Estimates, from a fitted model

# ML-estimated energy gap [eV]; ML-estimated volume per atom [Å³]
NdVN0.12O3.88 = 3.26 14.47
GaBi(SeO3)3 = 3.99 14.41
TmCd4B3O10 = 3.71 11.73
LiGdZnTe3 (space group Cmcm, orthorhombic) = 1.58 28.1
NaYb0.3Ho0.7O2 = 4.33 13.45
In0.04Pb0.96SnS2 = 1.18 25.3
Ca3La4O9 (space group R3) = 5.14 15.93
K2LiIn2GaSe6 = 2.48 28.1
YTlSe2 = 1.54 28.5
La4GaSbSe9 = 1.57 26.7
Cd0.04Mn0.96S2 = 1.95 19.17
Cs2AgBiBr3.57I2.43 = 2.15 39.0
Al5AgHg2S10 = 2.63 22.1
La1.6Sm0.4ZnS4 = 2.49 22.7
Li2Al2SiS6 = 4.43 20.4
Ge0.1Pb0.89Se0.9S0.11 = 0.31 28.1